Crystal & Symmetry & Theory & Highest lattice vibrational frequency [cm-1] \\
\hline
La$_4$HfSi$_4$Sn$_4$Pb & #160 & ML-r²SCAN+rVV10 & 320 \\
Ni(NO3)2 & Pa-3 & ML-r²SCAN & 1560 \\
LaAuO$_3$ & #62 & ML-r²SCAN+U & 673 \\
Ca$_2$Ho(BO$_3$)$_2$Br & #11 & ML-r²SCAN & 1436 \\
barium disulfide (BaS$_2$) & #15 & ML-r²SCAN+rVV10 & 453 \\
AgZnAlF6 & P-31c & ML-r²SCAN & 647 \\
Al$_3$I$_2$BrO$_3$ & #59 & ML-r²SCAN+rVV10 & 820 \\
Mg$_3$NiSb$_2$P$_6$O$_{24}$ & #3 & ML-r²SCAN & 1275 \\
SrHg2Se3 & Cc & ML-r²SCAN & 211 \\
Pd$_2$MnGa & #139 & ML-r²SCAN & 230 \\
LaLu$_6$In$_5$O$_{18}$ & #8 & ML-r²SCAN & 648 \\
RbGdW$_2$O$_8$ & #15 & ML-r²SCAN & 949 \\
SiGe$_7$TeS$_{11}$ & #11 & ML-r²SCAN+rVV10 & 507 \\
Na$_6$(SeO$_4$)$_2$ClF & #225 & ML-r²SCAN & 903 \\
CuAl$_4$O$_7$ & #63 & ML-r²SCAN & 944 \\
Sc$_3$Nb & #12 & ML-r²SCAN & 242 \\
NaBiSiO$_5$ & #2 & ML-r²SCAN & 1019 \\
BaZrZnSi$_2$ & #36 & ML-r²SCAN+rVV10 & 344 \\
Mg$_2$ScSbO$_6$ & #146 & ML-r²SCAN+U & 754 \\
SnPdO$_3$ & #148 & ML-r²SCAN+rVV10 & 659 \\
CuMnGaO3 & P3m1 & ML-r²SCAN+U & 709 \\
YZnAsO & R-3m & ML-r²SCAN & 550 \\
ScInWO6 & P-31c & ML-r²SCAN+rVV10 & 810 \\
KSb4F13 & I-4 & ML-r²SCAN & 596 \\